Rough figures, taken from calculations and perturbed at random

compound, symmetry, case, functional, binding energy (positive if they attract) (Ba_Hf(-2) + W_Hf(+1) → Ba_Hf–W_Hf(-1)) [eV]
monoclinic HfO2, P21/c, Ba on Hf's site next to W on Hf's site, approximate HSE06 hybrid DFT, 0.57